Compound & Space group & System & Method & Remark & Result \\
\hline
K$_{6}$YZr$_{4}$Se$_{10}$ & R3m & (0001) surface & ML-DFT-r2SCAN & - & adsorption energy of F by r2SCAN -2.30 eV \\
Zn4SiSn2GeAs8 & I-4 & Li on Zn's site, in the growth that favours it most & ML-r2SCAN+rVV10 with HSE06 band edges & further charges may be stable & formation energy with Fermi level in mid gap 0.24 eV \\
TiCu/α-Ga$_{2}$O$_{3}$(0001) contact & - & - & ML-r2SCAN with HSE06 band edges & this method failed a lab check & electron barrier 0.00 eV \\
BeTeO4 & I-4 & - & ML-DFT-r2SCAN & - & electronic permittivity by r2SCAN 2.78 \\